All values below are estimates from a machine-learned model of what the named method would give, not calculations or measurements. Some random noise has been added.

Entry for interstitial N at the Ge(110) face beneath a layer of ZrSi2 (C49) (remark: an idealized interface): ML-r2SCAN segregation energy (dopant energy at the best interface site minus that inside the semiconductor) = -2.89 eV.
At the ML-HSE06 level, the pair stabilization energy (energy saved by combining two neutral defects into a neutral complex) for the Fe-on-In substitution directly beside substitutional H on the As site in InGaAs2 is -0.25 eV.
The ML-HSE06 result for the defect-defect binding energy of Zn on the Ge sublattice next to the Br-on-Si substitution in SiGe (remark: all defects neutral) is 2.2 eV.
ML-r2SCAN solute segregation energy (energy with the dopant at its preferred interface site less that with it in the semiconductor) for Al on the Si sublattice in the interfacial region of HfRu/Si(110) (remark: an idealized interface): -1.5 eV.
With the ML-HSE06 functional, the neutral-pair binding energy for the N_Si substitutional defect directly beside Y occupying one Si site in SiGe works out to about 1.8 eV.
[ML-r2SCAN] The segregation energy (dopant energy at the best interface site minus that inside the semiconductor) for the W interstitial in the interfacial region of ZrSi2/Ge(111) (remark: an idealized interface) is -2.4 eV.
Estimated binding energy for the Ba-on-Ga substitution adjacent to the Ti_Ga substitutional defect in zinc-blende GaAs (remark: all defects neutral) (ML-HSE06): 2.0 eV.
[ML-HSE06] The defect binding energy (pair and separate parts all uncharged, positive means bound) for interstitial Ag directly beside the Pt_Zn substitutional defect in zinc-blende ZnSe is 1.0 eV.
In the ML-HSE06 description of the Mn_i defect adjacent to Ag on the Si sublattice in silicon, the binding energy (neutral pair relative to its separate neutral parts, positive if bound) is 2.0 eV.
Modelling the Cu(001)/baddeleyite-type HfO2(-111) stack with 5.7e14 S atoms per square centimetre between the layers (remark: not checked against measurements) with ML-r2SCAN, one finds that the film-substrate work of separation (including relaxation, with the impurity remaining on the surface where it is more stable) is 0.0 J/m².
